Machine-learning estimates, not calculations

Crystal  Space group  System  Method  Remark  Result
4H-SiC  P63mc, No. 186  complex formed by a Sb substitutional on Si and a Sc substitutional on Si  ML-predicted HSE06  shallow levels aren't counted  transition level above valence band (+1/0) 0.16 eV
HfO2  Pca21  Be on Hf's site next to interstitial Na  estimated HSE06  shallow levels aren't counted  transition level above valence band (-1/-3) 6.05 eV
alpha-quartz SiO2  -  complex formed by a Sn substitutional on Si and a Sn substitutional on Si  ML-HSE06  shallow levels aren't counted  transition level above valence band (0/-1) 5.94 eV
sapphire (Al2O3)  -  complex formed by a Br substitutional on O and a Ti substitutional on Al  estimated HSE06  shallow levels aren't counted  transition level above valence band (+1/0) 5.45 eV
c-Si  -  complex formed by a substitutional Ag dopant and a substitutional Te dopant  ML-predicted HSE06  shallow levels aren't counted  transition level above valence band (+1/0) 0.41 eV
anatase (TiO2)  -  complex formed by an Y substitutional on Ti and the Ni interstitial  ML-HSE06  shallow levels aren't counted  transition level above valence band (+1/0) 2.48 eV
ordered Hf0.5Zr0.5O2  Pc, No. 7  complex formed by a Fe substitutional on Zr and the F interstitial, ordered alloy  estimated HSE06  shallow levels aren't counted  transition level above valence band (0/-1) 1.16 eV